compound; symmetry; theory; shear modulus [GPa]
Y-Ir-Sn compound YIr₄Sn₆; No. 121; ML-r²SCAN; 61
CuAgSi; P63/mmc; ML-r²SCAN; 28.9